formula, method, free energy of segregation to grain boundaries [eV]
Ga in W at 400 K, ML-r2SCAN, -1.0
O solute in Ni at 550 K, ML-r2SCAN, -1.3
Ta in Rh at 400 K, ML-r2SCAN, -0.2
Ga solute in Cu at 500 K, ML-r2SCAN, -0.2
Br in Ag at 700 K, ML-r2SCAN, -0.5
I solute in Al at 400 K, ML-r2SCAN, -1.8
Sb solute in Ni at 750 K, ML-r2SCAN, -0.7
I solute in Al at 700 K, ML-r2SCAN, -1.8
Pt solute in Rh at 850 K, ML-r2SCAN, -0.2
Zn solute in Au at 650 K, ML-r2SCAN, -0.2
Li solute in Ru at 500 K, ML-r2SCAN, -0.5
Hf in Cu at 400 K, ML-r2SCAN, -0.9
Co in Pd at 850 K, ML-r2SCAN, -0.2
La impurity in HCP Co at T = 650 K, ML-r2SCAN, -1.8
Mo in Ru at 500 K, ML-r2SCAN, -0.2
Zr in Ag at 600 K, ML-r2SCAN, -0.1
I solute in Cu at 400 K, ML-r2SCAN, -1.3
Tl solute in Pd at 550 K, ML-r2SCAN, -0.3
Sb solute in W at 750 K, ML-r2SCAN, -1.8
Hg solute in Pd at 450 K, ML-r2SCAN, -0.3
Te solute in Ir at 800 K, ML-r2SCAN, -1.3
H solute in Mo at 650 K, ML-r2SCAN, -0.8
Se solute in Al at 400 K, ML-r2SCAN, -0.9
Ir solute in Pd at 450 K, ML-r2SCAN, -0.1
Ca in Cu at 750 K, ML-r2SCAN, -1.3
Zr solute in Mo at 800 K, ML-r2SCAN, -0.6
Te solute in Cu at 500 K, ML-r2SCAN, -1.0
K solute in Ag at 650 K, ML-r2SCAN, -0.8
Sr in Pd at 850 K, ML-r2SCAN, -1.0
Pt solute in Co at 650 K, ML-r2SCAN, -0.3
F solute in Ag at 650 K, ML-r2SCAN, -0.6